## amorphous Si25.5Zr9.5B8.2O5.7N51.1
ML-r²SCAN with HSE06's shift results
remark: a learned potential made the glass; this method failed a lab check
predicted Tauc bandgap Eg: 3.39 eV

## cubic NaClO3
ML-r²SCAN+rVV10 results
me*: 7.6 m₀

## Rb4Pd(IO4)2 (space group P42/mmc, no. 131)
ML-r2SCAN meta-GGA results
E_f: -1.04 eV atom⁻¹

## Ca2ZrPt7P3 (space group I-4m2)
ML-r2SCAN meta-GGA results
remark: without LO-TO splitting
ω_max(Γ): 396 cm⁻¹

## β-(In0.25Ga0.75)2O3–β-Al0.25In0.25Ga1.5O3 heterointerface, coherently strained to (001)-oriented β-Ga2O3
an ML model of a dielectric-dependent hybrid+SOC results
remark: this method failed a lab check
conduction-band edge of β-Al0.25In0.25Ga1.5O3 above that of β-In0.5Ga1.5O3: 0.35 eV

## Pb(111)–1L-InSe interface
ML-r²SCAN+rVV10 results
work of separation without relaxation: 0.35 J/m²

## CsBaLa2Y2Co2S10 (space group P1, no. 1)
ML-r2SCAN meta-GGA results
remark: without LO-TO splitting
ω_max(Γ): 366 cm⁻¹

## Sc7Ge (0001) surface (space group R-3m, no. 166)
ML-r²SCAN+rVV10 results
WF: 3.66 eV

## C (space group P63/mmc, no. 194), single silicon impurity atom
ML-r²SCAN+rVV10 results
heat of solution with respect to the pure elemental solute: 4.62 eV

## amorphous lanthanum-germanium-selenium (17 at.% La, 30 at.% Ge and 53 at.% Se)
ML-r²SCAN with HSE06's shift results
remark: a learned potential made the glass; this method failed a lab check
predicted Tauc bandgap Eg: 1.53 eV

## SnAs (2 0 -1) surface (space group C2/m, no. 12)
ML-r²SCAN+rVV10 results
valence band maximum below the vacuum level: 5.05 eV

## NiSi2(111)–1L-α-In2Se3 (octahedral In down) interface
ML-r²SCAN+rVV10 with HSE06 band edges results
remark: this method failed a lab check
Schottky barrier height for electrons: -0.44 eV

## ZrPd3 contact to GaP(110)
ML-r2SCAN meta-GGA results
specific interfacial energy: 1.04 J/m²

## Cr7Cd4C3N2 (space group Pmm2, no. 25)
ML-r2SCAN meta-GGA results
predicted VBM–CBM gap: 0.00 eV

## Pd3Se4 (space group R-3m, no. 166), neutral Pd vacancy, Pd-rich
ML-r2SCAN meta-GGA results
defect formation energy: 1.46 eV

## KHgAsO4 (2 0 1) surface (space group Pnma, no. 62)
ML-r2SCAN meta-GGA results
specific surface energy: 0.41 J/m²